# Surrogate-model predictions for materials that may not exist (not simulated directly)

We ran ML-r2SCAN meta-GGA on Sc₅Mg₂Zn (space group I4/mcm, #140) and found that its states at the Fermi level is 0.95 per eV per atom.

We ran ML-r2SCAN meta-GGA on W4GeC2P (space group P-6m2) and found that its density is 14.1 g/cm³.

When ScMo₂Mn₉ (space group C2, #5) is calculated with ML-r2SCAN meta-GGA, the mean sound speed is 3.53 km/s.

When the Al₀.₁₂₅Ga₀.₈₇₅As₀.₈₁₂₅P₀.₁₈₇₅/InP heterojunction, pseudomorphic on InP(001) is calculated with ML-HSE06+SOC, the predicted first layer's gap is 0.86 eV.

When MoNi₄Cu₂ (space group Cmmm, #65) is calculated with ML-r2SCAN meta-GGA, the mean interband ε2 from 800 to 2500 nm is 56.5.

We ran ML-r2SCAN meta-GGA on KAsOF₄ (space group P2₁/c, #14) and found that its elastic constant (C13) is 14 GPa.

When Pt₃₁RhS₃₂ (space group Immm, #71) is calculated with ML-r2SCAN meta-GGA, the zero point energy is 43.5 meV/atom.

When Li₂TeO₃ (space group P2₁/c, #14) is calculated with ML-r2SCAN meta-GGA, the highest polar longitudinal frequency is 808 cm-1.

When Hf₆TiSb₂ (space group P-62m, #189) is calculated with ML-r2SCAN meta-GGA, the permittivity at 633 nm (ε1) is -0.1.

When BiSbTe₂O (space group R3m, #160) is calculated with ML-r2SCAN+rVV10 and r2SCAN, the largest shear thickness coupling k2 is 6.2 %.

We ran ML-r2SCAN meta-GGA on LiPr2OsO6 (space group P21/c) and found that its elastic constant (C11) is 199 GPa.

We ran ML-r2SCAN+rVV10 on I4/mmm Sr2ZnN2(110) on Cc Cu2SnS3(010) and found that its shortest distance across is 2.03 Å.